Learned estimates of DFT results for known or invented materials:

Task: estimate the ML model of the study of a defect (r2SCAN, against HSE06's band edges) result for the point defect Ni_{Ga} in strontium gallate (SrGa₂O₄) (space group #14) (remark: further charges may be stable).
Answer: mid-gap defect formation energy in the most favourable chemical-potential limit 1.0 eV

Q: What does ML-r2SCAN with HSE06 band edges give for the point defect Mg_{Sc} in scandium(III) sulfide (Sc₂S₃) (space group #2) (optimal growth conditions for forming the defect) (remark: further charges may be stable)?
A: The defect formation energy with EF halfway between the VBM and CBM is 0.3 eV.

Task: estimate the ML-r2SCAN with HSE06 band edges result for the point defect F_{O} in magnesium metagermanate (MgGeO₃) (space group #63) (optimal growth conditions for forming the defect) (remark: further charges may be stable).
Answer: defect formation energy with EF halfway between the VBM and CBM 0.1 eV

Q: What does ML-r2SCAN with HSE06 band edges give for the point defect S_{O} in PtIn₆Ge₂O₉ (space group #225) (optimal growth conditions for forming the defect) (remark: further charges may be stable)?
A: The defect formation energy with EF halfway between the VBM and CBM is 1.4 eV.

Q: What does ML-r2SCAN with HSE06 band edges give for Au on Hg's site in Ag2HgGeS4 (space group Pc) (in the growth that favours it most) (remark: further charges may be stable)?
A: The defect formation energy with EF halfway between the VBM and CBM is 0.6 eV.

Q: What does ML-r2SCAN with HSE06 band edges give for the point defect Fe_{W} in Sc₆WO₁₂ (space group #148) (optimal growth conditions for forming the defect) (remark: further charges may be stable)?
A: The defect formation energy with EF halfway between the VBM and CBM is 1.2 eV.

Task: estimate the ML model of the study of a defect (r2SCAN+rVV10, against HSE06's band edges) result for the point defect Hᵢ in Cd₇ZnTe₈ (space group #216) (remark: further charges may be stable).
Answer: mid-gap defect formation energy in the most favourable chemical-potential limit 1.9 eV

Q: What does ML-r2SCAN with HSE06 band edges give for the point defect v_{S} in LaCuS₂ (space group #14) (optimal growth conditions for forming the defect) (remark: further charges may be stable)?
A: The defect formation energy with EF halfway between the VBM and CBM is 2.6 eV.

Q: What does ML-r2SCAN+rVV10 with HSE06 band edges give for the point defect Bi_{In} in Ba₂InGeN (space group #11) (optimal growth conditions for forming the defect) (remark: further charges may be stable)?
A: The defect formation energy with EF halfway between the VBM and CBM is 0.8 eV.

Task: estimate the ML-r2SCAN with HSE06 band edges result for the point defect Ag_{Mg} in AgMg₂GaS₄ (space group #121) (optimal growth conditions for forming the defect) (remark: further charges may be stable).
Answer: defect formation energy with EF halfway between the VBM and CBM 0.2 eV

Task: estimate the ML-r2SCAN with HSE06 band edges result for interstitial H in LiGeSe2 (space group P-1) (in the growth that favours it most) (remark: further charges may be stable).
Answer: defect formation energy with EF halfway between the VBM and CBM 1.2 eV

Q: What does ML-r2SCAN with HSE06 band edges give for the point defect Oᵢ in Ca₂O(O₂) (space group #13) (optimal growth conditions for forming the defect) (remark: further charges may be stable)?
A: The defect formation energy with EF halfway between the VBM and CBM is 0.8 eV.

Q: What does an ML model of the study of a defect (r2SCAN, against HSE06's band edges) give for interstitial Sc in ScSbO4 (space group P21/c) (remark: further charges may be stable)?
A: The mid-gap defect formation energy in the most favourable chemical-potential limit is 2.3 eV.

Q: What does ML-r2SCAN with HSE06 band edges give for the point defect Zn_{Hg} in Zn₂Cd₆Hg₄Te₃S₉ (space group #3) (optimal growth conditions for forming the defect) (remark: further charges may be stable)?
A: The defect formation energy with EF halfway between the VBM and CBM is 0.0 eV.

Q: What does an ML model of the study of a defect (r2SCAN, against HSE06's band edges) give for N on P's site in ZnGaPS (space group R3m) (remark: further charges may be stable)?
A: The mid-gap defect formation energy in the most favourable chemical-potential limit is 1.3 eV.

Task: estimate the ML-r2SCAN+rVV10 with HSE06 band edges result for the point defect v_{N} in Ba₃AsN (space group #194) (optimal growth conditions for forming the defect) (remark: further charges may be stable).
Answer: defect formation energy with EF halfway between the VBM and CBM -0.1 eV

Task: estimate the ML-r2SCAN with HSE06 band edges result for P on Si's site in PbSi3C4 (space group P-43m) (in the growth that favours it most) (remark: further charges may be stable).
Answer: defect formation energy with EF halfway between the VBM and CBM 0.2 eV

Task: estimate the ML-r2SCAN with HSE06 band edges result for the point defect v_{Cd} in HgCd₂O₃ (space group #43) (optimal growth conditions for forming the defect) (remark: further charges may be stable).
Answer: defect formation energy with EF halfway between the VBM and CBM 3.1 eV

Task: estimate the ML-r2SCAN+rVV10 with HSE06 band edges result for the point defect v_{Cd} in Hg₂Cd₂ZnSe₅ (space group #119) (optimal growth conditions for forming the defect) (remark: further charges may be stable).
Answer: defect formation energy with EF halfway between the VBM and CBM 1.4 eV

Task: estimate the ML-r2SCAN+rVV10 with HSE06 band edges result for Hg on Mg's site in MgHg2Te3 (space group Cmc21) (in the growth that favours it most) (remark: further charges may be stable).
Answer: defect formation energy with EF halfway between the VBM and CBM 0.0 eV

Q: What does ML-r2SCAN+rVV10 with HSE06 band edges give for the point defect v_{S} in Cs₂PbS₃ (space group #2) (optimal growth conditions for forming the defect) (remark: further charges may be stable)?
A: The defect formation energy with EF halfway between the VBM and CBM is 0.5 eV.

Task: estimate the ML-r2SCAN with HSE06 band edges result for the point defect Cr_{Ac} in Ac₆CrO₁₂ (space group #148) (optimal growth conditions for forming the defect) (remark: further charges may be stable).
Answer: defect formation energy with EF halfway between the VBM and CBM 1.4 eV

Task: estimate the ML-r2SCAN with HSE06 band edges result for the point defect Cu_{Mg} in Mg₂ZrO₄ (space group #70) (optimal growth conditions for forming the defect) (remark: further charges may be stable).
Answer: defect formation energy with EF halfway between the VBM and CBM 0.6 eV

Q: What does ML-r2SCAN+rVV10 with HSE06 band edges give for the point defect O_{P} in AlIn₄B₃P₈ (space group #1) (optimal growth conditions for forming the defect) (remark: further charges may be stable)?
A: The defect formation energy with EF halfway between the VBM and CBM is 2.9 eV.

Task: estimate the ML-r2SCAN+rVV10 with HSE06 band edges result for Si on Ga's site in InGaAs2 (space group P-4m2) (in the growth that favours it most) (remark: further charges may be stable).
Answer: defect formation energy with EF halfway between the VBM and CBM 0.1 eV

Task: estimate the ML-r2SCAN with HSE06 band edges result for C on N's site in Ca2MgReN4 (space group Pmn21) (in the growth that favours it most) (remark: further charges may be stable).
Answer: defect formation energy with EF halfway between the VBM and CBM 1.2 eV

Q: What does ML-r2SCAN with HSE06 band edges give for the point defect v_{N} in Zr₃O₃N₂ (space group #8) (optimal growth conditions for forming the defect) (remark: further charges may be stable)?
A: The defect formation energy with EF halfway between the VBM and CBM is 1.4 eV.

Q: What does ML-r2SCAN+rVV10 with HSE06 band edges give for the point defect v_{S} in Sb₂SSe₂ (space group #166) (optimal growth conditions for forming the defect) (remark: further charges may be stable)?
A: The defect formation energy with EF halfway between the VBM and CBM is 0.7 eV.

Q: What does ML-r2SCAN with HSE06 band edges give for the point defect P_{Si} in Ag₂ZnSiO₄ (space group #82) (optimal growth conditions for forming the defect) (remark: further charges may be stable)?
A: The defect formation energy with EF halfway between the VBM and CBM is -0.1 eV.

Q: What does ML-r2SCAN with HSE06 band edges give for the point defect Al_{Ti} in Tb₂Ti₂O₅S₂ (space group #139) (optimal growth conditions for forming the defect) (remark: further charges may be stable)?
A: The defect formation energy with EF halfway between the VBM and CBM is 0.4 eV.

Q: What does ML-r2SCAN with HSE06 band edges give for Cl on O's site in BiScO3 (space group C2/c) (in the growth that favours it most) (remark: further charges may be stable)?
A: The defect formation energy with EF halfway between the VBM and CBM is 1.8 eV.

Task: estimate the ML-r2SCAN with HSE06 band edges result for Li on Pb's site in Pb4ZrTi3O12 (space group I4mm) (in the growth that favours it most) (remark: further charges may be stable).
Answer: defect formation energy with EF halfway between the VBM and CBM 0.3 eV